Machine-learning estimates, not calculations

OsAl<sub>2</sub> (110) on a BaNiF<sub>6</sub> (11-20) substrate; surrogate r2SCAN+rVV10; work of separation 2 J/m²
HoMg (110) on a NbIr (110) substrate; surrogate r2SCAN+rVV10; work of separation 3.5 J/m²
Pd (110) on a Ta (100) substrate; surrogate r2SCAN+rVV10; work of separation 5.2 J/m²
I4/mcm Zr2Ni(101) on Fm-3m Ag(111); surrogate r2SCAN+rVV10; work of separation 2.6 J/m²